Mo4TcSiC2 (I4/mcm); ML-DFT (r2SCAN); cohesive energy Ec 6.26 eV per atom
CoGe2Te4 (C2/m); ML-DFT (r2SCAN); μ0M 0.018 T
Ca2MgAs2 (Cmc21); ML-DFT (r2SCAN); ωLO,max 329 1/cm
RbCuHfTe3 (P21/m), neutral tellurium vacancy defect; ML-r2SCAN+rVV10; change in net magnetic moment per vacancy -0.003 μB
CeSc2FeN4 (P3121); ML-DFT (r2SCAN); C12 105 GPa
InAsP (P content 31.25%)/InAlAs (In content 81.25%) heterostructure on a (001) Al0.875Ga0.125As substrate; ML-HSE06 + spin-orbit coupling; predicted band gap of In0.8125Al0.1875As 0.79 eV
RbTbPo2 (R-3m), 300 K; ML-DFT (r2SCAN); isochoric heat capacity per unit volume 1.02 MJ/(m³ K)
Ca2MoO4 (P4122); ML-r2SCAN+U and HSE06; frequency ω of the strongest infrared-active mode 413 1/cm
Ho4Mo2Sn3C3 (C2/c); ML-DFT (r2SCAN); DOS at the Fermi level 0.314 per eV per atom
Zr5NiB4 (P4/mmm); ML-DFT (r2SCAN); longitudinal wave velocity 6.61 km/s
K2Sc2VAsSO (P21/m); ML-DFT (r2SCAN); Im ε_inter at ħω = 2 eV 5.02
Zn3(PO4)2 (I-4), 300 K; ML-DFT (r2SCAN); lattice thermal conductivity at a grain size of 100 nm 1.81 W/m·K